Q: What does ML-r2SCAN+rVV10 with HSE06 band edges give for ML GeSe on a PdTe₂ electrode (remark: this method failed a lab check)?
A: The ΦBn is 1.30 eV.

Task: estimate the ML model of the study of a defect (r2SCAN, against HSE06's band edges) result for a native oxygen interstitial in Al₁₄Sr₁₁O₃₂ (C2) (remark: further charges may be stable).
Answer: E_f(defect) at EF = (EV + EC)/2 for the most favorable chemical potentials 1.47 eV

Q: What does ML-PBEsol give for In₇Mg₅Ba (Imm2)?
A: The bulk modulus is 42.9 GPa.

Q: What does ML-r2SCAN+rVV10 give for the Nb(110)/BN(0001) (layered boron nitride type) interface (remark: this method failed a lab check)?
A: The work of separation (WoS) is 0.65 J/m².

Task: estimate the ML-r²SCAN result for a crystalline Y gate on a-Al₂O₃, with 4.5 O/nm² at the interface (remark: a learned potential made the glass).
Answer: unrelaxed Wad 3.84 J/m²

Task: estimate the ML-r²SCAN result for CaBiZnO₆As (P2₁/c).
Answer: G 34.4 GPa

Q: What does ML-r2SCAN+rVV10 give for the CuPd(110)/rock salt-structured VN(110) interface (remark: this method failed a lab check)?
A: The work of separation (WoS) is 3.11 J/m².

Q: What does ML-r2SCAN+rVV10 give for bilayer PbO (remark: this method failed a lab check)?
A: The interlayer separation energy is 0.352 J/m².